{"formula": "TiSi3 on top of amorphous HfO2", "xc": "ML-DFT-r2SCAN", "remark": "a learned potential made the glass", "unrelaxed W_sep [J m⁻²]": 1.8}
{"formula": "crystalline PtN on top of amorphous ZrO2, with 4.5 O/nm² at the interface", "xc": "ML-DFT-r2SCAN", "remark": "a learned potential made the glass", "unrelaxed W_sep [J m⁻²]": 2.9}
{"formula": "largely disordered RuCd on amorphous Al2O3", "xc": "ML-DFT-r2SCAN", "remark": "a learned potential made the glass", "unrelaxed W_sep [J m⁻²]": 1.2}
{"formula": "CdRu on top of amorphous SiO2", "xc": "ML-DFT-r2SCAN", "remark": "a learned potential made the glass", "unrelaxed W_sep [J m⁻²]": 0.2}
{"formula": "MgPd on amorphous Al2O3", "xc": "ML-DFT-r2SCAN", "remark": "a learned potential made the glass", "unrelaxed W_sep [J m⁻²]": 1.6}
{"formula": "largely disordered Tl3Ni on top of amorphous Al2O3", "xc": "ML-DFT-r2SCAN", "remark": "a learned potential made the glass", "unrelaxed W_sep [J m⁻²]": 0.4}
{"formula": "largely disordered LaW on amorphous Al2O3 with 7 O/nm² between them", "xc": "ML-DFT-r2SCAN", "remark": "a learned potential made the glass", "unrelaxed W_sep [J m⁻²]": 2.7}
{"formula": "Ba3W on top of amorphous ZrO2", "xc": "ML-DFT-r2SCAN", "remark": "a learned potential made the glass", "unrelaxed W_sep [J m⁻²]": 2.9}
{"formula": "crystalline Ru3Ni on top of amorphous HfO2, with 2 O/nm² at the interface", "xc": "ML-DFT-r2SCAN", "remark": "a learned potential made the glass", "unrelaxed W_sep [J m⁻²]": 1.7}
{"formula": "AlHf on amorphous HfSiO4", "xc": "ML-DFT-r2SCAN", "remark": "a learned potential made the glass", "unrelaxed W_sep [J m⁻²]": 1.9}
{"formula": "largely disordered Cu3V on top of amorphous ZrO2, with 7 O/nm² at the interface", "xc": "ML-DFT-r2SCAN", "remark": "a learned potential made the glass", "unrelaxed W_sep [J m⁻²]": 3.1}
{"formula": "crystalline ZnRe on top of amorphous HfO2, with 2 O/nm² at the interface", "xc": "ML-DFT-r2SCAN", "remark": "a learned potential made the glass", "unrelaxed W_sep [J m⁻²]": 2.1}
{"formula": "crystalline Zr3HfC4 on amorphous Al2O3 with 4.5 O/nm² between them", "xc": "ML-DFT-r2SCAN", "remark": "a learned potential made the glass", "unrelaxed W_sep [J m⁻²]": 2.6}
{"formula": "Al3Os on amorphous Al2O3", "xc": "ML-DFT-r2SCAN", "remark": "a learned potential made the glass", "unrelaxed W_sep [J m⁻²]": 1.8}
{"formula": "crystalline Cr3AgN4 on top of amorphous HfSiO4", "xc": "ML-DFT-r2SCAN", "remark": "a learned potential made the glass", "unrelaxed W_sep [J m⁻²]": 1.0}
{"formula": "Zr3Hf on top of amorphous ZrO2", "xc": "ML-DFT-r2SCAN", "remark": "a learned potential made the glass", "unrelaxed W_sep [J m⁻²]": 4.2}
{"formula": "Ta3Mn on top of amorphous ZrO2", "xc": "ML-DFT-r2SCAN", "remark": "a learned potential made the glass", "unrelaxed W_sep [J m⁻²]": 3.6}
{"formula": "Zn3V on top of amorphous Al2O3", "xc": "ML-DFT-r2SCAN", "remark": "a learned potential made the glass", "unrelaxed W_sep [J m⁻²]": 0.8}
{"formula": "Zn3Ni on amorphous ZrO2", "xc": "ML-DFT-r2SCAN", "remark": "a learned potential made the glass", "unrelaxed W_sep [J m⁻²]": 0.9}
{"formula": "Ta3Cu on top of amorphous ZrO2", "xc": "ML-DFT-r2SCAN", "remark": "a learned potential made the glass", "unrelaxed W_sep [J m⁻²]": 3.2}
{"formula": "crystalline W3PtN4 on amorphous Al2O3 with 2 O/nm² between them", "xc": "ML-DFT-r2SCAN", "remark": "a learned potential made the glass", "unrelaxed W_sep [J m⁻²]": 1.9}
{"formula": "Sr3Cd on top of amorphous HfSiO4", "xc": "ML-DFT-r2SCAN", "remark": "a learned potential made the glass", "unrelaxed W_sep [J m⁻²]": 2.5}
{"formula": "crystalline Sc3Pt on top of amorphous HfO2", "xc": "ML-DFT-r2SCAN", "remark": "a learned potential made the glass", "unrelaxed W_sep [J m⁻²]": 4.2}
{"formula": "WPb on top of amorphous HfSiO4", "xc": "ML-DFT-r2SCAN", "remark": "a learned potential made the glass", "unrelaxed W_sep [J m⁻²]": 0.2}